V on SiGe(001) was studied in ML-r2SCAN, where its interface energy equals 0.22 J/m².

Within ML-r2SCAN, the TiRh$_{3}$/AlP(001) interface is found to have an interface energy of 0.19 J/m².

Within ML-r2SCAN, the Hf$_{4}$CuSi$_{4}$/GaAs(110) interface is found to have an interface energy of 0.78 J/m².

the TaPd$_{2}$/InP(110) interface was studied in ML-r2SCAN, where its interface energy equals 0.48 J/m².

Within ML-r2SCAN, Nb3Sb on GaSb(001) is found to have an interface energy of 0.95 J/m².

the NiP$_{3}$/SiGe(100) interface was studied in ML-r2SCAN, where its interface energy equals 0.70 J/m².

the Nb$_{3}$In/GaN(000$\bar{1}$) interface was studied in ML-r2SCAN, where its interface energy equals 0.27 J/m².

Within ML-r2SCAN, the Hf/4H-SiC(000$\bar{1}$) interface is found to have an interface energy of -0.47 J/m².

Within ML-r2SCAN, the RuGa/Ge(110) interface is found to have an interface energy of 0.62 J/m².

Within ML-r2SCAN, the Mo$_{2}$B/ZnO(000$\bar{1}$) interface is found to have an interface energy of 0.90 J/m².

Ni2B on H-terminated diamond(111) was studied in ML-r2SCAN, where its interface energy equals 1.36 J/m².

Within ML-r2SCAN, Ru on BeTe(110) is found to have an interface energy of 1.72 J/m².

the HfRh/β-Ga$_{2}$O$_{3}$($\bar{2}$01) interface was studied in ML-r2SCAN, where its interface energy equals -2.90 J/m².

Ta2Si on ZnS(001) was studied in ML-r2SCAN, where its interface energy equals 1.14 J/m².

Within ML-r2SCAN, the GdSi$_{2}$/AlGaAs$_{2}$(110) interface is found to have an interface energy of -0.18 J/m².

Within ML-r2SCAN, the Mn$_{5}$Si$_{3}$/GaAs(100) interface is found to have an interface energy of 2.52 J/m².

the Be/6H-SiC(000$\bar{1}$) interface was studied in ML-r2SCAN, where its interface energy equals 2.06 J/m².

the WN/Ga$_{2}$AsP(001) interface was studied in ML-r2SCAN, where its interface energy equals -0.94 J/m².

Within ML-r2SCAN, the VH$_{2}$/Ge(110) interface is found to have an interface energy of 1.19 J/m².

Within ML-r2SCAN, the HfB$_{2}$/AlN(000$\bar{1}$) interface is found to have an interface energy of 2.24 J/m².

the ScB$_{12}$/AlSb(110) interface was studied in ML-r2SCAN, where its interface energy equals 1.35 J/m².

Rh2Sn on Ga2AsSb(001) was studied in ML-r2SCAN, where its interface energy equals 0.33 J/m².

Within ML-r2SCAN, the ZrZn$_{2}$/InP(100) interface is found to have an interface energy of -0.17 J/m².

the TiIr/H-terminated diamond(110) interface was studied in ML-r2SCAN, where its interface energy equals 1.02 J/m².

Within ML-r2SCAN, YZn on Si(111), with segregated Er is found to have an interface energy of -0.50 J/m².

the Tl/AlGaN$_{2}$(0001) interface was studied in ML-r2SCAN, where its interface energy equals 1.60 J/m².

ZrB2 on InAlP2(001) was studied in ML-r2SCAN, where its interface energy equals 1.24 J/m².

the MgGa$_{2}$/GaN(10$\bar{1}$0) interface was studied in ML-r2SCAN, where its interface energy equals 0.95 J/m².

Within ML-r2SCAN, the TiGa$_{3}$/AlSb(110) interface is found to have an interface energy of 1.12 J/m².

Within ML-r2SCAN, the PdCu/ZnSe(001) interface is found to have an interface energy of 0.81 J/m².

Mg2Au on ZnTe(110) was studied in ML-r2SCAN, where its interface energy equals 0.22 J/m².

Within ML-r2SCAN, the Hf$_{2}$Pd/AlGaSb$_{2}$(110) interface is found to have an interface energy of 0.44 J/m².